According to ML-r²SCAN+rVV10 with HSE06 band edges, R-3c Al₂O₃ (0001)/Pn-3m SiC₂N₄ (100) has a valence band offset of the film with respect to the substrate of -0.59 eV.
According to ML-r²SCAN with HSE06 band edges, ZnTe (001) contacted by YIn (remark: this method failed a lab check) has a Schottky barrier to the conduction band of 0.72 eV.